Surrogate-model predictions

crystal  space group  case  method  remark  result
monoclinic HfO2  -  defect pair of a beryllium atom occupying a hafnium lattice site and a scandium atom occupying a hafnium lattice site (Be_Hf–Sc_Hf)  surrogate hybrid DFT (HSE06)  -  binding energy (positive if they attract) (Be_Hf(+1) + Sc_Hf(0) → Be_Hf–Sc_Hf(+1)) 1.01 eV
β-Si3N4  P63/m  C on Si's site next to Mg on Si's site  surrogate hybrid DFT (HSE06)  shallow levels aren't counted  transition level above valence band (-1/-2) 1.99 eV
HfSiO4  I41/amd  Mo on Si's site next to a vacancy of O  estimated hybrid DFT (HSE06)  shallow levels aren't counted  transition level above valence band (-1/-2) 5.67 eV
hexagonal BN  -  defect pair of a beryllium atom occupying a boron lattice site and the copper interstitial (Be_B–Cu_i)  ML-estimated hybrid DFT (HSE06)  shallow levels aren't counted  transition level above valence band (0/-2) 5.29 eV
α-Al2O3  R-3c  defect pair of a lutetium atom occupying an aluminum lattice site and the oxygen vacancy (Lu_Al–V_O)  surrogate hybrid DFT (HSE06)  shallow levels aren't counted  transition level above valence band (0/-1) 6.89 eV
tetragonal ZrO2  -  diffusion of interstitial aluminum, q=+1  ML-hybrid DFT (HSE06)  -  migration barrier 1.7 eV
cubic GaAs  -  defect pair of a chlorine atom occupying an arsenic lattice site and a molybdenum atom occupying a gallium lattice site (Cl_As–Mo_Ga)  ML-hybrid DFT (HSE06)  -  binding energy (positive if they attract) (Cl_As(0) + Mo_Ga(0) → Cl_As–Mo_Ga(0)) 1.08 eV
β-SiC  -  defect pair of an aluminum atom occupying a carbon lattice site and a boron atom occupying a silicon lattice site (Al_C–B_Si)  ML-estimated hybrid DFT (HSE06)  shallow levels aren't counted  transition level above valence band (+2/+1) 0.15 eV
wurtzite GaN  -  defect pair of a sodium atom occupying a gallium lattice site and the chlorine interstitial (Na_Ga–Cl_i)  surrogate hybrid DFT (HSE06)  shallow levels aren't counted  transition level above valence band (+1/0) 0.41 eV
diamond cubic Si  Fd-3m  Pd on Si's site next to Te on Si's site  estimated hybrid DFT (HSE06)  -  binding energy (positive if they attract) (Pd_Si(0) + Te_Si(+1) → Pd_Si–Te_Si(+1)) 1.34 eV
wurtzite AlN  -  diffusion of interstitial phosphorus, q=+5  surrogate DFT (r2SCAN)  -  migration barrier 3.11 eV